Estimates, from a fitted model

Each compound, then its ML-estimated band gap [electron volts]
Na2O2Pd (Immm, orthorhombic) = 1.70
K0.4Na0.6F = 10.67
FeGeS (P21/c, monoclinic) = 0.32
SiSe3 = 1.80
ordered Pr2Zn2NiSe0.5S5.5 = 1.56
Nd2LuO4F = 5.22
Ba0.2Sr0.8MnO3 (P63/mmc, hexagonal) = 2.35
Al0.1In4.9AgTe8 = 0.72
Ag2Al2B2O7 (P21/c, monoclinic) = 3.42
In1.4Zn0.6O3 = 3.04
Sr3Se3BiF3 = 1.44
Sr2Sb2Mn2O = 0.70
La2PbO4 = 3.47
BaAl2GeO6 = 5.44
BaO14Tb2Te5 = 3.59
Hf0.17Ti1.83O4 = 3.16